Rough figures, taken from calculations and perturbed at random

compound & symmetry & system & functional & remark & result \\
\hline
β-Ga2O3 & C2/m & Ca_Ga-C_O associate & approximate HSE06 & - & E_bind (energy released on pairing) for C_O^{+} + Ca_Ga^{-} ⇌ (C_O–Ca_Ga)^{0} 1.05 eV \\
gallium nitride (GaN) & - & C_Ga center & approximate HSE06 & - & double donor level (+/2+) above Ev 1.21 eV \\
monoclinic HfO2 & - & Si_Hf-Ca_Hf associate & approximate HSE06 & - & E_bind (energy released on pairing) for Ca_Hf^{2-} + Si_Hf^{0} ⇌ (Ca_Hf–Si_Hf)^{2-} 0.59 eV \\
hexagonal BN & - & Mg_B-Be_B associate & approximate HSE06 & Be_B–Mg_B(-1) has rearranged away from the named sites & E_bind (energy released on pairing) for Be_B^{-} + Mg_B^{0} ⇌ (Be_B–Mg_B)^{-} 0.75 eV \\
α-Al2O3 & R-3c & Ca_Al-C_O associate & approximate HSE06 & C_O–Ca_Al(-3) has rearranged away from the named sites & E_bind (energy released on pairing) for C_O^{2-} + Ca_Al^{-} ⇌ (C_O–Ca_Al)^{3-} -0.53 eV \\
lanthanum oxide (La2O3) & P-3m1 & chromium diffusing interstitially, hexagonal, +3 charge state, unpaired electrons: 3 & approximate r2SCAN & The lowest form's or the saddle's largest moves, in the smaller cell and then in HSE06, add up to over 0.8 Å, so HSE06's value is less sure & E_mig within the (0 0 1) plane 1.51 eV \\
4H-CSi & - & N_C-Be_Si associate & approximate HSE06 & - & E_bind (energy released on pairing) for Be_Si^{2-} + N_C^{+} ⇌ (Be_Si–N_C)^{-} 1.57 eV \\
InGaZnO4 & P2/m & Ga on Zn's site next to a vacancy of O, an ordered alloy & approximate HSE06 & - & E_bind (energy released on pairing) for Ga_Zn^{+} + V_O^{0} ⇌ (Ga_Zn–V_O)^{+} 0.03 eV \\
Si & - & C_i-Ge_Si associate & approximate HSE06 & - & E_bind (energy released on pairing) for p-type limit, EF = Ev 0.04 eV \\
aluminum nitride (AlN) & - & N_i-Y_Al associate & approximate HSE06 & - & double donor level (+/2+) above Ev 0.44 eV \\
gallium arsenide (GaAs) & - & H_i-Be_Ga associate & approximate HSE06 & - & E_bind (energy released on pairing) for neutral defects 2 eV \\
O2Si & P3221 & hydrogen diffusing interstitially, α-quartz, +1 charge state & approximate r2SCAN & - & migration barrier along [0 0 1] 0.44 eV \\
Si3N4 & P63/m & O migration by the vacancy mechanism, β-phase, on N's site, paired with a vacancy of N, charge +2 & approximate r2SCAN & At the highest saddle the closed shell isn't the lowest electronic state & migration barrier along [0 0 1] 4.97 eV \\